# Output of a DFT surrogate for materials that may not exist (not calculations)

Calculations on migration of the Ag vacancy in AgInSe2 [I-42d, #122] (ion charge: 1, path: the easiest) with ML-HSE06 on a learned potential's paths yield an activation energy for migration of 0.58 eV.
With ML-r2SCAN+rVV10, we obtain for melt-quenched amorphous Hf68Pd32 (at.%, 2.583 g/cm3) (remark: a learned potential made the glass) an E of 106 GPa.
Calculations on ZnGeAs2 (110) [I-42d] with a Co2Si (101) [Pnma] overlayer with ML-r2SCAN+rVV10 with HSE06 band edges (remark: this method failed a lab check) yield an n-type Schottky barrier height of 0.45 eV.
Calculations on Im-3m Ta(100) on I4/mmm SnF4(001) with ML-r2SCAN+rVV10 (remark: this method failed a lab check) yield an interface separation energy of 2.68 J m-2.